Task: estimate the ML-r²SCAN+U result for NaLiCo2Pd2O8 [C2/c] (at 300 K).
Answer: phonon thermal conductivity of the isotopically pure crystal 22.4 W/mK